## hexagonal RbMgCl3 (rubidium magnesium chloride) in P63/mmc, hexagonal
ML-r2SCAN+rVV10 results
mean sound speed: 2.14 km/s

## (001) triclinic Al6Ni2O11 surface in P1, triclinic, from the bulk band edges
ML-r2SCAN+U results
electron affinity: 3.05 eV

## orthorhombic CuY4S3 in Pnma, orthorhombic
ML-r²SCAN results
lowest plasmon: 15.2 eV

## tetragonal Te2MoAs49Ir21 in P41, tetragonal
ML-r²SCAN results
distance to the next conduction band: 0.17 eV

## monoclinic Cu2PbO3 in Cc, monoclinic
ML-HSE results
density: 7.39 g/cm³

## hexagonal Ga2RuLa6 in P-62m, hexagonal
ML-r²SCAN results
colour CIELAB (L*): 82.4

## SbGaP2 in Cm
ML-r2SCAN+rVV10 shifted to the HSE06 gap results
refractive index at 589 nm: 4.22

## orthorhombic Sn6IrCa2 in Amm2, orthorhombic
ML-r²SCAN results
elastic constant (C12): 39 GPa

## PbClF(001) [P4/nmm] on a BiOF(001) [P4/nmm] substrate
ML-r2SCAN+rVV10 results
interface dipole: 0.54 eV

## tetragonal AlMg2CuS4 in I-42m, tetragonal
ML-r²SCAN results
largest harvesting figure: 1.59 GPa

## tetragonal Ir5Rh2Mn in I4/mmm, tetragonal
ML-r²SCAN results
elastic constant (C44): 216.7 GPa

## orthorhombic AgYCaTe2Se in Cmcm, orthorhombic
ML-r2SCAN+rVV10 and r2SCAN results
strongest infrared line's intensity: 392 km/mol